{"formula": "P6/mmm NdGa2(0001) on I222 Ag2BaSnSe4(100)", "xc": "ML-r2SCAN+rVV10 with HSE06 band edges", "remark": "this method failed a lab check; 4f levels left out", "φBn [eV]": 0.54}
{"formula": "Fm-3m Al(100) on P-1 HfZrO4(001) [baddeleyite (001)]", "xc": "ML-r2SCAN+rVV10 with HSE06 band edges", "remark": "this method failed a lab check", "φBn [eV]": 0.86}
{"formula": "Fm-3m Co2FeGa(110) on P-421m barium trisulfide (100)", "xc": "ML-r2SCAN+rVV10 with HSE06 band edges", "remark": "this method failed a lab check", "φBn [eV]": 1.46}
{"formula": "I4/mmm hafnium dihydride (101) on Pnma antimony selenide (100), lattice match 3", "xc": "ML-r2SCAN+rVV10 with HSE06 band edges", "remark": "this method failed a lab check", "φBn [eV]": 0.36}
{"formula": "I41/amd Sn(100) on Cmcm NaAlF4(010)", "xc": "ML-r2SCAN+rVV10 with HSE06 band edges", "remark": "this method failed a lab check", "φBn [eV]": 3.52}
{"formula": "Pnma TiSi(110) on P63/mmc BN(0001)", "xc": "ML-r2SCAN+rVV10 with HSE06 band edges", "remark": "this method failed a lab check", "φBn [eV]": 2.40}
{"formula": "Fm-3m zirconium carbide (100) on P42/mnm nickel fluoride (100)", "xc": "ML-r2SCAN+rVV10 with HSE06 band edges", "remark": "this method failed a lab check", "φBn [eV]": 2.18}
{"formula": "P6/mmm iron monostannide (10-10) on P-421m barium trisulfide (001)", "xc": "ML-r2SCAN+rVV10 with HSE06 band edges", "remark": "this method failed a lab check", "φBn [eV]": 0.92}